Estimates for ideal, clean interfaces

tetragonal PbTiO3(100)/rhombohedral InSe(0001) | estimated r2SCAN+rVV10 | work per unit area to separate the interface into two free surfaces 0.33 J m⁻²
cubic Pt(100)/tetragonal NbAs(001) | estimated r2SCAN+rVV10 | work per unit area to separate the interface into two free surfaces 5.59 J m⁻²
tetragonal MnIr(110)/orthorhombic Ti2Se(010) | estimated r2SCAN+rVV10 | work per unit area to separate the interface into two free surfaces 3.96 J m⁻²
P42/mnm TiO2(110) on R-3m TlBiS2(0001) | estimated r2SCAN+rVV10 | work per unit area to separate the interface into two free surfaces 0.26 J m⁻²
tetragonal Zr5Te4(110)/cubic Li3Sb(110) | estimated r2SCAN+rVV10 (remark: this method failed a lab check: work of separation) | work per unit area to separate the interface into two free surfaces 0.69 J m⁻²
tetragonal CdZnTe2(100) [zincblende (110)]/cubic GaAs(110) | estimated r2SCAN+rVV10 | work per unit area to separate the interface into two free surfaces 0.47 J m⁻²
Y(0001)/rock salt-structured NaF(110) interface | estimated r2SCAN+rVV10 (remark: this method failed a lab check: a work of adhesion's change between two substrates) | reversible work per unit area to separate the interface into two free surfaces 0.87 J m⁻²
tetragonal Hf2Si(101)/rhombohedral RbSmO2(10-14) | estimated r2SCAN+rVV10 (remark: this method failed a lab check: work of separation) | work per unit area to separate the interface into two free surfaces 1.34 J m⁻²
Pm-3m TiRu(100) on R-3m TlBiS2(0001) | estimated r2SCAN+rVV10 (remark: this method failed a lab check: work of separation) | work per unit area to separate the interface into two free surfaces 1.08 J m⁻²
cubic MgAg(110)/cubic KBr(110) | estimated r2SCAN+rVV10 (remark: this method failed a lab check: work of separation) | work per unit area to separate the interface into two free surfaces 0.36 J m⁻²
orthorhombic LiC(011)/tetragonal Bi2O2Se(101) | estimated r2SCAN+rVV10 | work per unit area to separate the interface into two free surfaces 0.65 J m⁻²
P63/mmc Hf3Al3C5(0001) on Fd-3m ZrMo2(100) | estimated r2SCAN+rVV10 | work per unit area to separate the interface into two free surfaces 3.24 J m⁻²